{"compound": "amorphous Y2Hf2O7/GaN gate stack", "method": "ML-r²SCAN with hybrid band edges", "remark": "a learned potential made the glass; this method failed a lab check", "electron barrier [eV]": 1.68}
{"compound": "amorphous Sc2Si2O7 on GaSb", "method": "ML-r²SCAN with hybrid band edges", "remark": "a learned potential made the glass; this method failed a lab check", "electron barrier [eV]": 2.96}
{"compound": "amorphous Si0.9P0.1O2.05/single-layer MoS2 gate stack", "method": "ML-r²SCAN with hybrid band edges", "remark": "a learned potential made the glass; this method failed a lab check", "electron barrier [eV]": 3.15}
{"compound": "amorphous Nb0.6Hf0.4O2.3/GaAs gate stack", "method": "ML-r²SCAN with hybrid band edges", "remark": "a learned potential made the glass; this method failed a lab check", "electron barrier [eV]": 0.87}
{"compound": "amorphous Sc0.9Ta0.1O1.6/Si gate stack", "method": "ML-r²SCAN with hybrid band edges", "remark": "a learned potential made the glass; this method failed a lab check", "electron barrier [eV]": 1.43}
{"compound": "amorphous Th0.9Al0.1O1.95/3C-SiC gate stack", "method": "ML-r²SCAN with hybrid band edges", "remark": "a learned potential made the glass; this method failed a lab check", "electron barrier [eV]": 2.75}
{"compound": "amorphous Ti0.8La0.2O1.63N0.18 on InGaAs2", "method": "ML-r²SCAN with hybrid band edges, after melting in r²SCAN", "remark": "this method failed a lab check", "electron barrier [eV]": 1.54}
{"compound": "amorphous Lu0.8Sc0.2O1.29N0.14/4H-SiC gate stack", "method": "ML-r²SCAN with hybrid band edges", "remark": "a learned potential made the glass; this method failed a lab check", "electron barrier [eV]": 0.11}
{"compound": "amorphous Ca2Ta2O7/single-layer WSe2 gate stack", "method": "ML-r²SCAN with hybrid band edges", "remark": "a learned potential made the glass; this method failed a lab check", "electron barrier [eV]": 1.87}
{"compound": "amorphous Hf0.8Ge0.2O1.71N0.19/GaN gate stack", "method": "ML-r²SCAN with hybrid band edges", "remark": "a learned potential made the glass; this method failed a lab check", "electron barrier [eV]": 1.63}
{"compound": "amorphous ZnMgO (Zn fraction 0.7)/GaN gate stack", "method": "ML-r²SCAN with hybrid band edges", "remark": "a learned potential made the glass; this method failed a lab check", "electron barrier [eV]": -0.34}
{"compound": "amorphous Mg0.7Ti0.3O1.3 on GaN", "method": "ML-r²SCAN with hybrid band edges", "remark": "a learned potential made the glass; this method failed a lab check", "electron barrier [eV]": 1.23}